# Output of a DFT surrogate (not calculations)

We ran ML-r²SCAN+U on TaNbO4 [I41md] (at 300 K) and found that its median free path (heat carriers) is 47 nm.
When BaMnP2O7 [P21/c] (at 300 K) is calculated with ML-r²SCAN+U, the median free path (heat carriers) is 18.1 nm.
When AsTe(TeH) [Pnma] (at 300 K) is calculated with ML-r²SCAN+U, the median free path (heat carriers) is 8.9 nm.
When Bi3TaO7 [P-1] (at 300 K) is calculated with ML-r²SCAN+U, the median free path (heat carriers) is 6.4 nm.
We ran ML-r²SCAN+rVV10 on Al2NaSb [I-42d] (at 300 K) and found that its median free path (heat carriers) is 27.7 nm.
We ran ML-r²SCAN+rVV10 on Ag3(NO3)2 [P-1] (at 300 K) and found that its median free path (heat carriers) is 4.1 nm.
When PrSnF7 [P21/c] (at 300 K) is calculated with ML-r2SCAN, the median free path (heat carriers) is 21.2 nm.
We ran ML-r²SCAN+U on Ba2Co(MnO3)3 [P-1] (at 300 K) and found that its median free path (heat carriers) is 26.8 nm.
When Sr2CaCuY2F14 [C2/c] (at 300 K) is calculated with ML-r²SCAN+U, the median free path (heat carriers) is 11.5 nm.
We ran ML-r2SCAN on Zr6TiGeO16 [Immm] (at 300 K) and found that its median free path (heat carriers) is 7.5 nm.
When BaSi2Au2S8 [I41/a] (at 300 K) is calculated with ML-r2SCAN, the median free path (heat carriers) is 23.3 nm.
When Cs8K3Li3Te2S22 [P21/c] (at 300 K) is calculated with ML-r2SCAN, the median free path (heat carriers) is 13.9 nm.
When BiIn2S4 [P4/nnc] (at 300 K) is calculated with ML-r²SCAN+rVV10, the median free path (heat carriers) is 45 nm.
When KSr2F5 [Cmcm] (at 300 K) is calculated with ML-r2SCAN, the median free path (heat carriers) is 11.7 nm.
We ran ML-r2SCAN on Cs2SiTe3Au2S7 [I-4] (at 300 K) and found that its median free path (heat carriers) is 6.9 nm.
When Cs2AgAuI6 [I4/mmm] (at 300 K) is calculated with ML-r²SCAN+rVV10, the median free path (heat carriers) is 4.7 nm.
When SrFe4O7 [Pmn21] (at 300 K) is calculated with ML-r2SCAN, the median free path (heat carriers) is 3.58 nm.
We ran ML-r²SCAN+rVV10 on K3Sr3As2PS12 [Pnma] (at 300 K) and found that its median free path (heat carriers) is 8.9 nm.
We ran ML-r²SCAN+rVV10 on K9Na4V2B3As10 [C2/c] (at 300 K) and found that its median free path (heat carriers) is 14.0 nm.
We ran ML-r2SCAN on CaY2TiO6 [R3] (at 300 K) and found that its median free path (heat carriers) is 63 nm.
When CuMgP2O7 [P-1] (at 300 K) is calculated with ML-r2SCAN, the median free path (heat carriers) is 28.3 nm.
We ran ML-r2SCAN on Na2CaTb2Sc2S8 [R3m] (at 300 K) and found that its median free path (heat carriers) is 24.7 nm.
We ran ML-r2SCAN on Eu3ZnHg4Te8 [Cm] (at 300 K) and found that its median free path (heat carriers) is 11.7 nm.
We ran ML-r2SCAN on Gd3AlCrS7 [P1] (at 300 K) and found that its median free path (heat carriers) is 33.3 nm.
We ran ML-r²SCAN+U on MnAlF5 [C2/c] (at 300 K) and found that its median free path (heat carriers) is 2.14 nm.
We ran ML-r2SCAN on potassium peroxide [Cmce] (at 300 K) and found that its median free path (heat carriers) is 11.1 nm.
We ran ML-r²SCAN+rVV10 on Ba2SiTe2S2 [P21/m] (at 300 K) and found that its median free path (heat carriers) is 26.7 nm.
When Y2Ti2O5Se2 [I4/mmm] (at 300 K) is calculated with ML-r2SCAN, the median free path (heat carriers) is 18.3 nm.
When SrSnLaBiO6 [Pc] (at 300 K) is calculated with ML-r2SCAN, the median free path (heat carriers) is 22.2 nm.
We ran ML-r2SCAN on Sr4CaSi2Au2S12 [I41/a] (at 300 K) and found that its median free path (heat carriers) is 18.8 nm.
When InSi2O5F [C2221] (at 300 K) is calculated with ML-r2SCAN, the median free path (heat carriers) is 32.3 nm.
When Ti2Li2GaSb [I-42d] (at 300 K) is calculated with ML-r2SCAN, the median free path (heat carriers) is 52 nm.